Estimates for ideal, clean interfaces

crystal, method, remark, work of separation [J/m²]
antimony(0001) on an α-MoB-type molybdenum monoboride (112) substrate, surrogate r2SCAN+rVV10, "this method has passed no lab check, and failed one on pairs that react", 1.25